Rough figures, taken from calculations and perturbed at random

approximate HSE06 hybrid DFT predicts that migration of the Y_Hf–V_Hf pair in HfO2 (P2_1/c, monoclinic) (monoclinic, -5 charge state) (remark: The guest and the vacancy have formal charges of one sign, so they may repel, and be kept together only by the definition) has a migration barrier height along [0 0 1] of 2.38 eV.

approximate HSE06 hybrid DFT predicts that a defect pair of silicon at the hafnium position and carbon at the oxygen position in ZrHfO4 (Pc, monoclinic) (an ordered alloy) has an Eb (neutral defects, energy cost of separating the pair) of 2.07 eV.